# Surrogate-model predictions for materials that may not exist

P4/nmm Bi2OS2(001) on Cmcm Zr3AlN(010) was studied in ML-r2SCAN+rVV10 (remark: this method failed a lab check), where its ideal work of separation equals 3.2 J m-2.

ZnGeN₂(010) on a cubic SrZrO₃(100) substrate was studied in ML-r2SCAN+rVV10 (remark: this method failed a lab check), where its ideal work of separation equals 2.3 J m-2.

Within ML-r2SCAN+rVV10, In(110) on an IrSb₃(110) substrate (remark: this method failed a lab check) is found to have an ideal work of separation of 1.6 J m-2.

F-43m ZnS(110) on P4/ncc Sr3SiO5(110) was studied in ML-r2SCAN+rVV10 (remark: this method failed a lab check), where its ideal work of separation equals 0.9 J m-2.

Within ML-r2SCAN+rVV10, P-62m CaAgP(10-10) on Fd-3m Si(110), fit 3 (remark: this method failed a lab check) is found to have an ideal work of separation of 2.1 J m-2.

Within ML-r2SCAN+rVV10, ScPt₃(110) on a SrMg₂Bi₂(0001) substrate (remark: this method failed a lab check) is found to have an ideal work of separation of 2.7 J m-2.

Within ML-r2SCAN+rVV10, LaNbO₄(010) on a Cu₂GeSe₃(010) substrate (remark: this method failed a lab check) is found to have an ideal work of separation of 0.7 J m-2.

YCuS₂(100) on a CaSe(100) substrate was studied in ML-r2SCAN+rVV10 (remark: this method failed a lab check), where its ideal work of separation equals 0.5 J m-2.

Within ML-r2SCAN+rVV10, δ-NbN(100) on an YMg(111) substrate (remark: this method failed a lab check) is found to have an ideal work of separation of 2.2 J m-2.

Within ML-r2SCAN+rVV10, MgF₂(110) on a Ga₂Si₂O₇(111) (C2/m) substrate (remark: this method failed a lab check) is found to have an ideal work of separation of 1.0 J m-2.

Within ML-r2SCAN+rVV10, KErTe₂(101̄4) on a BiI₃(0001) substrate (remark: this method failed a lab check) is found to have an ideal work of separation of 0.3 J m-2.

NiB(010) on a Ba₃SiO₅(001) substrate was studied in ML-r2SCAN+rVV10 (remark: this method failed a lab check), where its ideal work of separation equals 1.0 J m-2.